tetragonal CaEuRb₂Sb₂ (P-4m2, no. 115) | ML-r2SCAN+rVV10 | m*_DOS (electrons): 0.49 m0
triclinic Ca₁₆O₄₈SiSn₁₅ (P1, no. 1) | ML-r2SCAN and HSE06 | n: 1.92